To the reader: each result here is what a machine-learned model estimates the named functional would give, not a calculation or measurement. Some random noise has been added.

Density functional theory with surrogate r2SCAN puts the segregation energy (dopant energy at the best interface site minus that inside the semiconductor) for a single N interstitial at the junction of amorphous Ta0.7Ga0.3O2.2 and Si(001) (remark: an idealized interface; a learned potential made the glass) at -0.7 eV.
For reference, the surrogate r2SCAN interfacial segregation energy for B on a host lattice site at the interface that Si3Ge(001) forms with amorphous Ga2O3 (remark: an idealized interface; a learned potential made the glass) is -0.5 eV.
Result for Be occupying one Si site at an interface site in the amorphous ErLaO3/Si(001) stack (remark: an idealized interface; a learned potential made the glass), surrogate r2SCAN level, segregation energy per dopant atom: -1.2 eV.
The predicted segregation energy for the N_Si substitutional defect placed at the amorphous In0.8Nb0.2O1.7-on-Si(001) interface (remark: an idealized interface; a learned potential made the glass), using surrogate r2SCAN, is about -2.33 eV.
With the surrogate r2SCAN functional, the bulk-to-interface transfer energy (dopant energy at the best interface site minus that in the semiconductor) for an extra Ti atom between lattice sites at the buried interface of CuTe (relaxed from COD 1526237)-covered Si(001) (remark: an idealized interface) works out to -0.6 eV.
Note on the Mo/Ge(001) interface with an extra H atom between lattice sites (remark: an idealized interface): interface segregation energy (lowest-energy interface site minus semiconductor bulk site) with surrogate r2SCAN is -1.4 eV.
The dopant segregation energy that surrogate r2SCAN assigns to the Hf_i defect at the interface between Hf3Si2 and Si(111) (remark: an idealized interface) is -2.72 eV.
Method: surrogate r2SCAN; property: bulk-to-interface transfer energy (dopant energy at the best interface site minus that in the semiconductor); structure: Ru at an interstitial site located at the Si(111)/TaRu boundary (remark: an idealized interface); value: about -2.6 eV.
Evaluating the segregation energy per dopant atom for the amorphous In0.8Nb0.2O1.7/Si(001) heterointerface hosting substitutional Sb (remark: an idealized interface; a learned potential made the glass) with surrogate r2SCAN gives about -0.19 eV.
Surrogate r2SCAN segregation energy per atom (most stable interface position minus a position inside the semiconductor) for a single Te atom replacing Si at the interface of PdGe (MnP type) on Si(111) (remark: an idealized interface): -2.2 eV.
